Machine-learning estimates, not calculations

We ran ML-predicted HSE06 on Li substituting for Hf as a nearest neighbour of Ti substituting for Hf in polar orthorhombic HfO2 (remark: shallow levels aren't counted) and found that its transition level above valence band (-4/-5) is 5.74 eV.